HfCaON glass (33.2 at.% Hf, 8.8 at.% Ca, 23.8 at.% O and 34.2 at.% N)
functional: ML-r2SCAN meta-GGA
remark: a learned potential made the glass
ε_s: 22.1

amorphous Si48As6Te46
functional: ML-r2SCAN meta-GGA
remark: a learned potential made the glass
ε_s: 12.0

amorphous Si57P43 oxide
functional: ML-r2SCAN meta-GGA
remark: a learned potential made the glass
ε_s: 4.30

Se-Ge-As glass (37 at.% Ge and 18 at.% As, balance Se)
functional: ML-r2SCAN meta-GGA
remark: a learned potential made the glass
ε_s: 15.0

tin gallium zinc oxide glass (Ga/(Sn+Ga+Zn) = 0.35, Zn/(Sn+Ga+Zn) = 0.27)
functional: ML-r2SCAN meta-GGA
remark: a learned potential made the glass
ε_s: 13.6

amorphous Ir76P11Mg8Pb5 oxide
functional: ML-r2SCAN meta-GGA
remark: a learned potential made the glass
ε_s: 13.3

amorphous Hf57Mo24Mg19 oxide
functional: ML-r2SCAN meta-GGA
remark: a learned potential made the glass
ε_s: 16.9

indium hafnium yttrium tin oxide glass (Hf/(In+Hf+Y+Sn) = 0.24, Y/(In+Hf+Y+Sn) = 0.2, Sn/(In+Hf+Y+Sn) = 0.16)
functional: ML-r2SCAN meta-GGA
remark: a learned potential made the glass
ε_s: 17.3

indium aluminum tin oxide glass (Al/(In+Al+Sn) = 0.18, Sn/(In+Al+Sn) = 0.11)
functional: ML-r2SCAN meta-GGA
remark: a learned potential made the glass
ε_s: 14.9

AlSiON glass (39.7 at.% Al, 3.5 at.% Si, 37.5 at.% O and 19.3 at.% N)
functional: ML-r2SCAN meta-GGA
remark: a learned potential made the glass
ε_s: 9.0

hafnium magnesium silicon titanium oxide glass (Mg/(Hf+Mg+Si+Ti) = 0.26, Si/(Hf+Mg+Si+Ti) = 0.23, Ti/(Hf+Mg+Si+Ti) = 0.1)
functional: ML-r2SCAN meta-GGA
remark: a learned potential made the glass
ε_s: 13.3

amorphous Nb72Ti28 oxide
functional: ML-r2SCAN meta-GGA
remark: a learned potential made the glass
ε_s: 26.3

Y-La-O glass (cation ratio Y:La = 56:44)
functional: ML-r2SCAN meta-GGA
remark: a learned potential made the glass
ε_s: 21.6

amorphous Ta85Cu15 oxynitride with 42% N
functional: ML-r2SCAN meta-GGA
remark: a learned potential made the glass
ε_s: 24.4

boron tin oxide glass (Sn/(B+Sn) = 0.48)
functional: ML-r2SCAN meta-GGA
remark: a learned potential made the glass
ε_s: 9.2

amorphous Si59Sr31K5Ag5 oxide
functional: ML-r2SCAN meta-GGA
remark: a learned potential made the glass
ε_s: 7.9